# Estimates from a network trained on simulations for possibly hypothetical materials (not first-principles results)

crystal	symmetry	system	method	remark	result
B₂HoK₃O₆	No. 58	-	ML-r²SCAN	-	electronic contribution to the dielectric constant 2.7
Ge₂MgO₅	No. 2	N_O center, optimal growth conditions for forming the defect	ML-r2SCAN with HSE06 band edges	further charges may be stable	E_form (EF at midgap) 2.7 eV